Surrogate-model predictions

| formula | system | method | remark | transition level above valence band (+2/0) [eV] |
|---|---|---|---|---|
| monoclinic HfO2 | Si on Hf's site next to interstitial Be | surrogate HSE06 | shallow levels aren't counted | 3.92 |